Surrogate-model predictions

| Formula | Theory | Remark | Work per unit area to separate the interface into two free surfaces [J/m2] |
|---|---|---|---|
| Fm-3m aluminum(100) with a Pm-3m NbIr₃(111) overlayer | estimated r2SCAN+rVV10 | - | 4.6 |
| Fdd2 Y₃Ge₅(010) with a Pm-3n trivanadium silicide (111) overlayer | estimated r2SCAN+rVV10 | - | 3.2 |
| Fm-3m barium fluoride (111) with a Cmcm V₂B₃(111) overlayer | estimated r2SCAN+rVV10 | this method failed a lab check: work of separation | 0.8 |
| Pnma lanthanum ferrite (100) with a Fd-3m YIr₂(110) overlayer | estimated r2SCAN+rVV10 | this method failed a lab check: work of separation | 2.4 |